# A fitted model's guesses for possibly hypothetical materials (not calculations)

Formula  Functional  Remark  W_sep [J/m^2]
film of rhodium(001) on B-terminated ditantalum boride (001)  ML-r²SCAN+rVV10  this method failed a lab check  5.72
Al(001) on Ta-ended Ta2B(001) (CuAl2 structure)  ML-r²SCAN+rVV10  this method failed a lab check  4.00
film of antimony(0001) on B-terminated magnesium diboride (0001)  ML-r²SCAN+rVV10  this method failed a lab check  1.34
Co(0001) on W-ended W2B(001) (CuAl2 structure)  ML-r²SCAN+rVV10  this method failed a lab check  5.37
TiN(001) on Mo-ended Mo3Si(001) (A15 structure)  ML-r²SCAN+rVV10  this method failed a lab check  2.33
Pd(111) on B-ended YB2(0001) (aluminium diboride structure)  ML-r²SCAN+rVV10  this method failed a lab check  4.86
film of gold(111) on Co-terminated cobalt monosilicide (111)  ML-r²SCAN+rVV10  this method failed a lab check  2.52
film of sodium(110) on barium oxide (110)  ML-r²SCAN+rVV10  this method failed a lab check  0.71